Sr(111)/SrHfO₃(001) stack by ML-r2SCAN+rVV10 (remark: this method failed a lab check) => reversible work per unit area to separate the interface into two free surfaces 1.0 J m-2